crystal & method & remark & hole barrier [eV] \\
\hline
cubic Pb(111) on top of rhombohedral Cs2O(0001) & ML-r²SCAN+rVV10 with HSE06 band edges & this method failed a lab check & 0.5 \\
hexagonal Ru(10-10) on top of hexagonal CuAlO2(10-10) & ML-r²SCAN+rVV10 with HSE06 band edges & this method failed a lab check & 1.8 \\
P63/mmc Zr(10-11) on Cccm SrGa2Te4(010) & ML-r²SCAN+rVV10 with HSE06 band edges & this method failed a lab check & 1.1 \\
Pnma NiSi(011) on P63mc CdS(0001)A & ML-r²SCAN+rVV10 with HSE06 band edges & this method failed a lab check & 1.8 \\
hexagonal CuS(0001) on top of Nb3N5(001) [Cmcm] & ML-r²SCAN+rVV10 with HSE06 band edges & this method failed a lab check & 1.6 \\
hexagonal Mo2GaC(0001) on top of tetragonal AlInP2(112) [zincblende (110)] & ML-r²SCAN+rVV10 with HSE06 band edges & this method failed a lab check & 1.4 \\
Pm-3m ScAl3(111) on Pm-3m SrTiO3(100) & ML-r²SCAN+rVV10 with HSE06 band edges & this method failed a lab check & 3.1 \\
Fm-3m Cu(111) on I4/mcm TlInTe2(211) & ML-r²SCAN+rVV10 with HSE06 band edges & this method failed a lab check & 0.7 \\
cubic TiN(100) on top of orthorhombic GdAlO3(001) & ML-r²SCAN+rVV10 with HSE06 band edges & this method failed a lab check; 4f levels left out & 4.5 \\
cubic TmTl(110) on top of trigonal HfS2(0001) & ML-r²SCAN+rVV10 with HSE06 band edges & this method failed a lab check; 4f levels left out & 1.6 \\
trigonal PtSe2(0001) on top of cubic Si(111) & ML-r²SCAN+rVV10 with HSE06 band edges & this method failed a lab check & 0.7 \\
Pm-3m FeCo(110) on Fm-3m BaS(100) & ML-r²SCAN+rVV10 with HSE06 band edges & this method failed a lab check & 2.6 \\
cubic ScAl3(111) on top of cubic MgO(100) & ML-r²SCAN+rVV10 with HSE06 band edges & this method failed a lab check & 3.8 \\
cubic NbIr3(100) on top of orthorhombic Ca3Ti2O7(100) & ML-r²SCAN+rVV10 with HSE06 band edges & this method failed a lab check & 3.8 \\
monoclinic TiO(001) on top of HfO2(100) [Pca21] & ML-r²SCAN+rVV10 with HSE06 band edges & this method failed a lab check & 4.8 \\
hexagonal YGa2(0001) on top of cubic CdS(100) & ML-r²SCAN+rVV10 with HSE06 band edges & this method failed a lab check & 1.8 \\